# Neural-network predictions for known or invented materials (not calculations)

Crystal & Symmetry & System & Functional & Remark & Result \\
\hline
NpBa2P3 & C2/c & - & ML-r2SCAN+rVV10 & - & ε(0) 24.7 \\
BaCa2CdPo3O & Cc & - & ML-r2SCAN+rVV10 & - & effective mass of a hole (m*h) 0.53 mₑ \\
amorphous Ta42Hf32N26 oxynitride with 43% N & - & - & ML-DFT (r2SCAN) & a learned potential made the glass & static dielectric constant ε0 23.4 \\
Y2O3 & P-3m1 & substitutional hafnium impurity at the yttrium site (Hf_Y), growth conditions most conducive to defect formation & ML-r2SCAN with HSE06 band edges & further charges may be stable & defect formation enthalpy with the Fermi energy at midgap -0.84 eV \\
Fe2Cu2SiGeO8 & P4/nmm & - & ML-r2SCAN+U & - & effective mass of a hole (m*h) 8.3 mₑ \\
Si1−xGex (x = 0.53125)/Ge heterostructure, strained to GaAs0.1875P0.8125 (001) & - & - & ML-HSE06 + SOC & this method failed a lab check & valence band offset Ev(Si0.46875Ge0.53125) − Ev(Ge) -0.51 eV \\
Bi(0001) bonded to CaO(001) (rock salt type) & - & - & ML-r2SCAN+rVV10 & this method failed a lab check & work of interfacial separation per unit area 0.33 J/m2 \\
TiBa3O5(100) surface & I4/mcm & from the bulk band edges & ML-hybrid DFT (HSE06) & - & ionization energy 2.88 eV \\